Surrogate-model predictions

film of rhombohedral KSmS2(0001) on hexagonal CdS(0001)A / surrogate r²SCAN+rVV10 / work of separation: 0.4 J/m²
Pnma PbBr2(101) on F-43m CdTe(110) / surrogate r²SCAN+rVV10 / work of separation: 0.4 J/m²
film of orthorhombic Fe3Al2Si4(001) on AlB2-type YSi2(11-20) / surrogate r²SCAN+rVV10 / work of separation: 2.6 J/m²
film of cubic AcH2(110) on cubic NbRuSb(110) / surrogate r²SCAN+rVV10 (remark: this method failed a lab check: work of separation) / work of separation: 2.6 J/m²
film of cubic ScB12(110) on A15 Cr3Si(110) / surrogate r²SCAN+rVV10 / work of separation: 6.1 J/m²
film of oP10-CrB4(100) on rhombohedral Pd20Te7(11-20) / surrogate r²SCAN+rVV10 / work of separation: 3.5 J/m²
film of fcc Au(111) on tetragonal TlInSe2(100) / surrogate r²SCAN+rVV10 (remark: this method failed a lab check: work of separation) / work of separation: 0.8 J/m²
film of rhombohedral MoB2(10-14) on bcc W(100) / surrogate r²SCAN+rVV10 / work of separation: 4.7 J/m²
film of rhombohedral LaAlO3(01-12) on tetragonal TmOI(001) / surrogate r²SCAN+rVV10 / work of separation: 0.4 J/m²
Sc(0001) deposited on rock salt-type TiN(001) / surrogate r²SCAN+rVV10 (remark: this method has passed no lab check, and failed one on pairs that react) / work of separation: 2.6 J/m²
Pm-3m TmIn3(100) on P-4m2 HgCdTe2(100) [zincblende (110)] / surrogate r²SCAN+rVV10 (remark: this method failed a lab check: work of separation) / work of separation: 1.1 J/m²
film of hexagonal Zr(10-11) on hexagonal TiB2(10-12) / surrogate r²SCAN+rVV10 / work of separation: 5.5 J/m²
film of bcc Nb(111) on rock-salt PaAs(100) / surrogate r²SCAN+rVV10 / work of separation: 2.9 J/m²
film of bcc V(100) on body-centered tetragonal In(110) / surrogate r²SCAN+rVV10 / work of separation: 2.9 J/m²
film of orthorhombic ScGe(001) on monoclinic Y2Si2O7(110) / surrogate r²SCAN+rVV10 (remark: this method failed a lab check: work of separation) / work of separation: 1.2 J/m²
film of tetragonal Cu2CdSiTe4(001) on cubic BaSnO3(110) / surrogate r²SCAN+rVV10 / work of separation: 0.8 J/m²